Crystal & Symmetry & Functional & Resistivity times mean free path along worst axis [×10⁻¹⁶ Ω m²] \\
\hline
Zr2Ir5AlB2 & P4/mbm & ML-DFT-r2SCAN & 96 \\
orthorhombic Ta6RuPd5 & Immm & ML-DFT-r2SCAN & 11.6 \\
monoclinic Ba6BiSe2I3 & C2/m & ML-r²SCAN+rVV10 & 40.0 \\
Pt50SnBi & R-3 & ML-DFT-r2SCAN & 9.5 \\
Cu2Zn5 & P4/mbm & ML-DFT-r2SCAN & 11.1 \\
orthorhombic Zr8Mn5Ga2Ru5 & C222_1 & ML-DFT-r2SCAN & 51 \\
Ba2Li6Mg2Sn5Ru & P63/mmc & ML-DFT-r2SCAN & 70 \\
orthorhombic Ca2LaGe4 & Immm & ML-DFT-r2SCAN & 41.5 \\
hexagonal Hf4SnSiC2 & P-6m2 & ML-DFT-r2SCAN & 33.0 \\
trigonal Sc2LaCo2 & P-3m1 & ML-DFT-r2SCAN & 31.9 \\
Ca8Zn2Al & C2/m & ML-DFT-r2SCAN & 43.4 \\
tetragonal Ca2Ru7B8 & P4_2/m & ML-DFT-r2SCAN & 44.7 \\
trigonal Mn2SnPd10Au11 & P3m1 & ML-DFT-r2SCAN & 18.0 \\
monoclinic Lu2Ir2Sc2Sb & C2/m & ML-DFT-r2SCAN & 39.3 \\
Ni9PdPt2 & P4/mmm & ML-DFT-r2SCAN & 7.5 \\
tetragonal Ta4RhPt & I422 & ML-DFT-r2SCAN & 15.2 \\